AuBiO2 (R3) | ML-r2SCAN+U | ab-plane hole mass: 1.94 m_0
Mg2CdZn2Te5 (I-4m2) | ML-r2SCAN+rVV10 | ab-plane hole mass: 0.61 m_0